Values estimated by a neural network for real and hypothetical materials

Calculations on the (0 0 1) surface of BaAu3In4 [P4/mmm] with ML-DFT-PBEsol yield a work function of 2.37 eV.
Calculations on the SrTiO3/CaHfxSn1−xO3 (x = 0.25) heterojunction grown on K0.5Ag0.5Ta0.75Sb0.25O3(001) with an ML model of a dielectric-dependent hybrid + spin-orbit coupling (remark: this method failed a lab check) yield an electron barrier from the first layer into the second of 1.22 eV.
Calculations on the CuPd(110)/MgO(001) interface with ML-r²SCAN+rVV10 with HSE06 band edges yield an electron barrier of 3.85 eV.
With ML-r²SCAN+U+rVV10, we obtain for Mn4OF8 [Cc] a hole mass of 9.3 m_e.
With ML-DFT-r2SCAN, we obtain for Co0.58Fe0.17Nb0.07B0.18 glass (remark: a learned potential made the glass; the modulus is about 15% above a fully relaxed glass's) a Young's modulus of 177 GPa.
Calculations on Zr3Ni [Pm-3m] with ML-DFT-PBEsol yield a formation energy of -0.12 eV/atom.
With ML-DFT-r2SCAN, we obtain for Ca2Gd2O5 [C2/m] a mean linear thermal expansion at 300 K of 10.5 ppm/K.
Calculations on Be-doped Al at 800 K with ML-DFT-r2SCAN yield a free energy of segregation to grain boundaries of -0.37 eV.
With an ML model of a learned potential, we obtain for amorphous silicon tantalum aluminum scandium oxynitride (Ta/(Si+Ta+Al+Sc) = 0.28, Al/(Si+Ta+Al+Sc) = 0.13, Sc/(Si+Ta+Al+Sc) = 0.07, N/(N+O) = 0.4) a density of 4.55 g/cm³.
With ML-r²SCAN+U, we obtain for GeCo2O6 [C2/m] an electron effective mass of 4.3 m_e.
With ML-r²SCAN+rVV10, we obtain for Pt(110) [Fm-3m] deposited on NdMg2(111) [Fd-3m] (remark: this method failed a lab check) a work of separation of 4.78 J/m².
With ML-r²SCAN+rVV10 with HSE06 band edges, we obtain for P63/mmc Nb2GaC(0001) on P21/m ZrSe3(001) (remark: this method failed a lab check) an electron barrier of -0.08 eV.
With ML-DFT-HSE06, we obtain for CoZnB [C2/m] an estimated band gap of 0.00 eV.
With an ML model of a learned potential, we obtain for amorphous silicon scandium aluminum oxynitride (Sc/(Si+Sc+Al) = 0.29, Al/(Si+Sc+Al) = 0.04, N/(N+O) = 0.17) a density of 2.78 g/cm³.
Calculations on a dilute Zr solute in Mo [Im-3m] with ML-DFT-r2SCAN yield a heat of solution from its element of -0.18 eV.
With ML-DFT-r2SCAN, we obtain for the (0001) surface of Zr2CFe2 [P-3m1] a work function of 3.98 eV.
With ML-DFT-r2SCAN, we obtain for Hf3ZrCu3H2OsO14 [P21] an electron effective mass of 6.5 m_e.
Calculations on amorphous Zr64Ta28Hf8 oxide with ML-r²SCAN with HSE06's shift (remark: a learned potential made the glass; this method failed a lab check) yield an estimated Tauc gap of 4.87 eV.
Calculations on La8As3Se4S [R-3m] with ML-r²SCAN+rVV10 yield a formation energy of -2.19 eV/atom.
Calculations on the (1 0 2) surface of Mg31ZnO32 [P4/mmm] (from the bulk band edges) with ML-DFT-r2SCAN yield an ionization potential of 5.08 eV.
With ML-r²SCAN and r²SCAN+rVV10, we obtain for LiTaN2 [R-3m] an electronic permittivity of 8.4.
With ML-DFT-r2SCAN, we obtain for a-SiO2/(Tc,Pm)Ox/a-HfO2 (Tc:Pm = 50:50 in the interlayer) (remark: a learned potential made the glass; this method failed a lab check; the HfO2 is largely crystalline) a threshold shift of -0.379 V.
Calculations on the (10-10) surface of Cs2Sr6La3MgZn12 [P3m1] with ML-DFT-r2SCAN yield a work function of 2.45 eV.
With ML-DFT-r2SCAN, we obtain for ScSn2SbP2O12 [P-1] (calculated at 300 K) an isotopically pure lattice thermal conductivity of 2.05 W/(m K).